1. La4Co3Cu2Ag5Ru9 (P2/m): ML-r²SCAN ρλ along the worst axis 46 ×10⁻¹⁶ Ω m²
2. CaCu (#63): ML-r²SCAN ρλ along the worst axis 20 ×10⁻¹⁶ Ω m²